Estimates, from a fitted model

# ML-estimated band gap [electron volts]; ML-estimated formation enthalpy [eV per atom]; ML-estimated highest phonon frequency [cm⁻¹]; ML-estimated thermal conductivity [W/(m K)]
Al4H19K19Hg7C0.8N3.2Se19: 2.26 -0.72 1726 0.59
Cu1.001In4.346Al0.04Se8.613: 1.10 -0.57 273 1.9
Zn3Sn0.4Bi2.6Se8: 1.13 -0.52 236 0.70
KPr(PS3)2: 3.07 -1.19 573 0.9
Na0.8Li1.2RuO3: 0.13 -1.68 665 3.9
Ba2CeGaSe5: 2.08 -1.90 265 0.71
Sb2Te2.63S0.37: 0.38 -0.14 185 1.0
FeGa7O12: 3.50 -2.16 765 6.7
Cd3AsS4I: 2.47 -0.55 373 0.69
PTeI: 1.57 -0.05 362 1.8
Ag1.94Na0.06PdO2: 0.44 -0.38 530 2.0
Sn0.37Ca0.63S: 2.15 -1.69 289 1.5
Zn0.03Cd0.97S: 2.45 -0.79 297 9
Cs2Bi6SMo3Se15: 0.71 -0.54 324 0.52
RbZnI3: 3.83 -1.16 189 0.45
NaGd(Se2O5)2: 4.26 -1.59 858 1.3
Hg4N2Cl3: 2.17 -0.22 706 0.9
InAs0.85Sb0.15: 0.25 -0.26 221 7.8
BaCr2Se4: 1.08 -1.17 276 1.5
Cs3AsW3O13: 3.47 -2.21 1015 1.1
Ge0.85Se0.15: 0.72 -0.05 275 4.5
ScAg0.03Se3Cu2.97: 0.54 -0.81 265 1.0
LiV2FeO7: 1.75 -2.26 941 3.0
B0.99Bi0.01ScO3: 5.82 -3.33 1271 21